Machine-learning estimates, not calculations

m-HfO2, P(O)–Cu(i)
functional: ML-HSE
E_b (energy released on pairing) for P(O)[-1] + Cu(i)[+1] → (P(O)-Cu(i))[0]: 1.14 eV